Machine-learning estimates, not calculations

We ran surrogate r2SCAN+rVV10 on Fm-3m Co2MnSi(111) on Pnma PdGe(111) and found that its work of separation is 3.69 J/m².